Estimates, from a fitted model

For each compound: ML-estimated enthalpy of formation [eV/at.]; ML-estimated modulus of rigidity [gigapascals]; ML-estimated coefficient of thermal conductivity [W/mK]
Ti2Ga2O7 | -2.76, 64, 3.90
MoAsOF9 | -2.28, 8.2, 1.10
PtNi2 | -0.09, 82, 92
Ta7As | -0.22, 88, 5.8
SbSe | -0.23, 18.5, 1.03
Zn4As3I9N2Cl26 | -0.59, 4.87, 0.69
Ni6P | -0.26, 73, 24.9
K8SiSe6 | -1.29, 8.1, 0.83